Estimates for ideal, clean interfaces

Ti2C (100) [Fd-3m]/TiB (001) [Pnma] stack by surrogate r2SCAN+rVV10 => work of separation (WoS) 6.23 J/m²
PtSi (011) [Pnma]/Zr3AlN (001) [Cmcm] stack by surrogate r2SCAN+rVV10 => work of separation (WoS) 3.45 J/m²
Co2B (110) [I4/mcm]/BaGeO3 (001) [P2_12_12_1] stack by surrogate r2SCAN+rVV10 (remark: this method failed a lab check: work of separation) => work of separation (WoS) 1.06 J/m²
Ta (100) [Im-3m]/Cu2HgSiSe4 (010) [Pmn2_1] stack by surrogate r2SCAN+rVV10 (remark: this method failed a lab check: work of separation) => work of separation (WoS) 2.85 J/m²
TmAu (111) [Pm-3m]/Al4C3 (0001) [R-3m] stack by surrogate r2SCAN+rVV10 (remark: this method failed a lab check: work of separation) => work of separation (WoS) 1.63 J/m²
Na3OCl (100) [Pm-3m]/PbTe (100) [Fm-3m] stack by surrogate r2SCAN+rVV10 => work of separation (WoS) 1.26 J/m²
P3112 V6C5(0001) on C2/c ZnSiO3(100) by surrogate r2SCAN+rVV10 (remark: this method failed a lab check: work of separation) => work of separation (WoS) 1.17 J/m²
LaB6 (111) [Pm-3m]/4H SiC (0001)B stack by surrogate r2SCAN+rVV10 (remark: this method failed a lab check: work of separation) => work of separation (WoS) 3.06 J/m²
PdCoO2 (0001) [R-3m]/AuZn (100) [Pm-3m] stack by surrogate r2SCAN+rVV10 => work of separation (WoS) 4.03 J/m²
Cu2HgGeS4 (001) [I-42m]/Ba2CaWO6 (110) [I4/m] stack by surrogate r2SCAN+rVV10 => work of separation (WoS) 0.87 J/m²
Y2BiO2 (001) [I4/mmm]/NbN (100) [Fm-3m] stack by surrogate r2SCAN+rVV10 => work of separation (WoS) 1.61 J/m²
NbC (001) covered by Cd (0001) by surrogate r2SCAN+rVV10 (remark: this method has passed no lab check, and failed one on pairs that react) => interfacial cleavage energy 1.1 J/m²
TiRe (100) [Pm-3m]/Ti (10-10) [P6_3/mmc] stack by surrogate r2SCAN+rVV10 => work of separation (WoS) 6.34 J/m²
Pm-3m YbHg(110) on R-3m HgIn(11-20) by surrogate r2SCAN+rVV10 => work of separation (WoS) 1.78 J/m²
HfH2 (112) [I4/mmm]/GeAsSe (001) [Pnna] stack by surrogate r2SCAN+rVV10 (remark: this method failed a lab check: work of separation) => work of separation (WoS) 1.11 J/m²
BiOF (001) [P4/nmm]/NdOBr (001) [P4/nmm] stack by surrogate r2SCAN+rVV10 => work of separation (WoS) 0.29 J/m²
C2/c Cu6Sn5(001) on P63/mmc NiSb(10-10) by surrogate r2SCAN+rVV10 => work of separation (WoS) 1.5 J/m²
CoCr2O4 (110) [Fd-3m]/SrHfO3 (001) [Pnma] stack by surrogate r2SCAN+rVV10 => work of separation (WoS) 3.09 J/m²
P42/mnm Ti2N(110) on R-3m KPrS2(0001) by surrogate r2SCAN+rVV10 (remark: this method failed a lab check: work of separation) => work of separation (WoS) 0.85 J/m²
Fd-3m ZrW2(110) on I4/mmm Sr2ZnN2(001) by surrogate r2SCAN+rVV10 (remark: this method failed a lab check: work of separation) => work of separation (WoS) 2.72 J/m²
P21/c LaTaO4(100) on P31c Si3N4(10-10) by surrogate r2SCAN+rVV10 => work of separation (WoS) 2.27 J/m²
Sb (0001) [R-3m]/NbGe2 (0001) [P6_222] stack by surrogate r2SCAN+rVV10 => work of separation (WoS) 1.14 J/m²
Pnma Ni2Ge(100) on Pnma TiSi(110) by surrogate r2SCAN+rVV10 => work of separation (WoS) 3.09 J/m²
LaCuO3 (01-12) [R-3c]/Na2S5 (110) [Pnma] stack by surrogate r2SCAN+rVV10 (remark: this method failed a lab check: work of separation) => work of separation (WoS) 1.44 J/m²
Im-3m Ta(110) on R-3c TeO3(0001) by surrogate r2SCAN+rVV10 (remark: this method failed a lab check: work of separation) => work of separation (WoS) 7.03 J/m²
Fm-3m Be2C(111) on R-3c Al2O3(0001) by surrogate r2SCAN+rVV10 => work of separation (WoS) 1.37 J/m²
TiAl3 (001) [I4/mmm]/AlP (100) [F-43m] stack by surrogate r2SCAN+rVV10 (remark: this method failed a lab check: work of separation) => work of separation (WoS) 2.75 J/m²
Pd2Si (11-21) [P-62m]/MgTi2O5 (001) [Cmcm] stack by surrogate r2SCAN+rVV10 (remark: this method failed a lab check: work of separation) => work of separation (WoS) 1.49 J/m²
Rh(001) on Na2O(111) (antifluorite structure) by surrogate r2SCAN+rVV10 (remark: this method failed a lab check: a work of adhesion's change between two substrates) => interfacial cleavage energy 0.78 J/m²
Ca2SiO4 (010) [Pnma]/RbSmSe2 (10-14) [R-3m] stack by surrogate r2SCAN+rVV10 => work of separation (WoS) 0.92 J/m²
Nb (110) [Im-3m]/LaH2 (111) [Fm-3m] stack by surrogate r2SCAN+rVV10 => work of separation (WoS) 2.05 J/m²
HoMg (110) [Pm-3m]/Fe3Al2Si4 (021) [Cmcm] stack by surrogate r2SCAN+rVV10 => work of separation (WoS) 2.93 J/m²